Estimates for ideal, clean interfaces

Q: What does surrogate r2SCAN+rVV10 give for hexagonal C(0001) deposited on cubic Sr<sub>3</sub>SnO(100)?
A: The work of separation (WoS) is 0.94 J/m2.

Q: What does surrogate r2SCAN+rVV10 give for P-31m Ta2N(0001) on Pnma BaCO3(100) (remark: this method failed a lab check: work of separation)?
A: The work of separation (WoS) is 1.45 J/m2.

Task: estimate the surrogate r2SCAN+rVV10 result for C2/m BaBiO3(10-1) on R-3m B6As(10-11).
Answer: work of separation (WoS) 3.38 J/m2

Q: What does surrogate r2SCAN+rVV10 give for tetragonal NbAs(101) deposited on α-Pa(110)?
A: The work of separation (WoS) is 3.31 J/m2.

Task: estimate the surrogate r2SCAN+rVV10 result for Au(111) on MgWO4(−111) (wolframite structure) (remark: this method failed a lab check: a work of adhesion's change between two substrates).
Answer: interfacial cleavage energy 0.5 J/m2

Q: What does surrogate r2SCAN+rVV10 give for fcc Ni(100) deposited on tetragonal InGaP<sub>2</sub>(001) [zincblende (100)] (remark: this method failed a lab check: work of separation)?
A: The work of separation (WoS) is 3.43 J/m2.

Task: estimate the surrogate r2SCAN+rVV10 result for C49 ZrSi<sub>2</sub>(001) deposited on cubic NaBr(100) (remark: this method failed a lab check: work of separation).
Answer: work of separation (WoS) 0.36 J/m2

Task: estimate the surrogate r2SCAN+rVV10 result for cubic ZrC(100) deposited on tetragonal TiAl(001).
Answer: work of separation (WoS) 3.41 J/m2

Q: What does surrogate r2SCAN+rVV10 give for rhombohedral Ti<sub>5</sub>Al<sub>2</sub>C<sub>3</sub>(0001) deposited on hexagonal Ti(0001)?
A: The work of separation (WoS) is 4.6 J/m2.

Q: What does surrogate r2SCAN+rVV10 give for orthorhombic Ba<sub>2</sub>ZnSb<sub>2</sub>(010) deposited on tetragonal Ba<sub>3</sub>SiO<sub>5</sub>(001)?
A: The work of separation (WoS) is 0.87 J/m2.

Task: estimate the surrogate r2SCAN+rVV10 result for hexagonal Nb<sub>5</sub>N<sub>6</sub>(0001) deposited on cubic GaSb(111)A (remark: this method failed a lab check: work of separation).
Answer: work of separation (WoS) 1.86 J/m2

Q: What does surrogate r2SCAN+rVV10 give for tetragonal CuInS<sub>2</sub>(110) deposited on orthorhombic Pb<sub>2</sub>OClF(010)?
A: The work of separation (WoS) is 0.49 J/m2.

Q: What does surrogate r2SCAN+rVV10 give for P63/mmc MnSb(10-10) on Pm-3n Mo3Ga(110)?
A: The work of separation (WoS) is 3.46 J/m2.

Q: What does surrogate r2SCAN+rVV10 give for hexagonal Co(0001) deposited on cubic ZrRu(111)?
A: The work of separation (WoS) is 3.89 J/m2.

Task: estimate the surrogate r2SCAN+rVV10 result for cubic RuAl(110) deposited on rhombohedral Ti<sub>2</sub>O<sub>3</sub>(01-12).
Answer: work of separation (WoS) 2.54 J/m2

Task: estimate the surrogate r2SCAN+rVV10 result for perovskite YScO<sub>3</sub>(110) deposited on rhombohedral MgB<sub>9</sub>N(0001).
Answer: work of separation (WoS) 2.11 J/m2